ML-r2SCAN with HSE06 band edges predicts that the S_i defect in cubic ordered CdSe0.875S0.125 (F-43m) (in the growth environment that most promotes this defect) (remark: further charges may be stable) has an energy of defect formation with the Fermi level at the gap centre of 1.43 eV. an ML model of the study of a defect (r2SCAN, against HSE06's band edges) predicts that interstitial H in Rb7NaZn2O6 (P-1) (remark: further charges may be stable) has an energy of formation of the defect with the Fermi energy at the gap centre, in the growth limit that favours it of 0.26 eV. an ML model of the study of a defect (r2SCAN+rVV10, against HSE06's band edges) predicts that P on S's site in As4S4 (C2/c) (remark: further charges may be stable) has an energy of formation of the defect with the Fermi energy at the gap centre, in the growth limit that favours it of 1.14 eV. an ML model of the study of a defect (r2SCAN, against HSE06's band edges) predicts that the Li_Ca defect in triclinic MgCa7O8 (P-1) (remark: further charges may be stable) has an energy of formation of the defect with the Fermi energy at the gap centre, in the growth limit that favours it of -0.43 eV. ML-r2SCAN with HSE06 band edges predicts that the Tm_Ca defect in monoclinic CaZrSi2O7 (C2) (in the growth environment that most promotes this defect) (remark: further charges may be stable) has an energy of defect formation with the Fermi level at the gap centre of -0.77 eV. an ML model of the study of a defect (r2SCAN+rVV10, against HSE06's band edges) gives the Si_N defect in rhombohedral Th3AsN3 (R3m) (remark: further charges may be stable) an energy of formation of the defect with the Fermi energy at the gap centre, in the growth limit that favours it of 3.26 eV. ML-r2SCAN with HSE06 band edges gives the Vac_Mg defect in monoclinic Ag2MgSiSeS3 (Cm) (in the growth environment that most promotes this defect) (remark: further charges may be stable) an energy of defect formation with the Fermi level at the gap centre of 0.34 eV. ML-r2SCAN with HSE06 band edges gives the Ga_i defect in orthorhombic KBePO4 (Pna2_1) (in the growth environment that most promotes this defect) (remark: further charges may be stable) an energy of defect formation with the Fermi level at the gap centre of 3.35 eV. ML-r2SCAN with HSE06 band edges predicts that As on O's site in Ba3Sc4O9 (R-3m) (in the growth that favours it most) (remark: further charges may be stable) has an energy of defect formation with the Fermi level at the gap centre of 3.13 eV. ML-r2SCAN+rVV10 with HSE06 band edges gives the Ca_i defect in monoclinic Ca3Ge2P4 (P2_1/c) (in the growth environment that most promotes this defect) (remark: further charges may be stable) an energy of defect formation with the Fermi level at the gap centre of 2.68 eV. ML-r2SCAN with HSE06 band edges gives the Li_Zn defect in triclinic CaZn2Ti8O19 (P1) (in the growth environment that most promotes this defect) (remark: further charges may be stable) an energy of defect formation with the Fermi level at the gap centre of 0.49 eV. ML-r2SCAN+rVV10 with HSE06 band edges predicts that Mg vacancy in AgMg2AlSe4 (I-42m) (in the growth that favours it most) (remark: further charges may be stable) has an energy of defect formation with the Fermi level at the gap centre of 1.26 eV.